Machine-learning estimates, not calculations

{"formula": "rutile SnO2", "sg": "P42/mnm", "case": "Al on Sn's site next to C on Sn's site", "xc": "surrogate hybrid DFT (HSE06)", "remark": "shallow levels aren't counted", "(1+/0) charge transition level below the CBM [eV]": 2.17}
{"formula": "ceria (ceric oxide)", "sg": "Fm-3m", "case": "Ta(Ce)-C(Ce) pair", "xc": "ML-estimated hybrid DFT (HSE06)", "remark": "shallow levels aren't counted", "(1−/2−) charge transition level below the CBM [eV]": 0.26}
{"formula": "cubic diindium trioxide", "case": "O(i)-Na(In) pair", "xc": "ML-hybrid DFT (HSE06)", "remark": "shallow levels aren't counted", "(2+/1+) charge transition level below the CBM [eV]": 2.17}
{"formula": "m-hafnium(IV) oxide", "case": "Zr(Hf)-Ag(Hf) pair", "xc": "estimated hybrid DFT (HSE06)", "remark": "shallow levels aren't counted", "(1−/2−) charge transition level below the CBM [eV]": 3.96}
{"formula": "α-Al2O3", "sg": "R-3c", "case": "Be on Al's site next to Zr on Al's site", "xc": "surrogate hybrid DFT (HSE06)", "remark": "shallow levels aren't counted", "(1−/2−) charge transition level below the CBM [eV]": 0.33}
{"formula": "beta-Si3N4", "sg": "P63/m", "case": "Hf on Si's site next to interstitial Mn", "xc": "surrogate hybrid DFT (HSE06)", "remark": "shallow levels aren't counted", "(1−/2−) charge transition level below the CBM [eV]": 0.67}
{"formula": "ordered Hf0.5Zr0.5O2", "sg": "Pc", "case": "La(Hf)-Ca(Zr) pair, compositionally ordered alloy", "xc": "surrogate hybrid DFT (HSE06)", "remark": "shallow levels aren't counted", "(2+/1+) charge transition level below the CBM [eV]": 5.24}
{"formula": "4H-carborundum", "case": "Si(i)-Mg(Si) pair", "xc": "ML-predicted hybrid DFT (HSE06)", "remark": "shallow levels aren't counted", "(2+/0) charge transition level below the CBM [eV]": 2.48}
{"formula": "diamond-cubic Ge", "sg": "Fd-3m", "case": "Si on Ge's site next to interstitial Cr", "xc": "ML-hybrid DFT (HSE06)", "remark": "shallow levels aren't counted", "(1+/0) charge transition level below the CBM [eV]": 0.05}
{"formula": "zinc-blende ZnSe", "sg": "F-43m", "case": "Al on Zn's site next to Si on Zn's site", "xc": "ML-estimated hybrid DFT (HSE06)", "remark": "shallow levels aren't counted", "(3+/1+) charge transition level below the CBM [eV]": 0.8}
{"formula": "hexagonal lanthanum sesquioxide", "case": "N(O)-C(La) pair", "xc": "ML-hybrid DFT (HSE06)", "remark": "shallow levels aren't counted", "(5+/4+) charge transition level below the CBM [eV]": 3.76}
{"formula": "zinc-blende gallium(III) antimonide", "case": "S(Sb)-Al(Ga) pair", "xc": "ML-predicted hybrid DFT (HSE06)", "remark": "shallow levels aren't counted", "(1+/1−) charge transition level below the CBM [eV]": 0.08}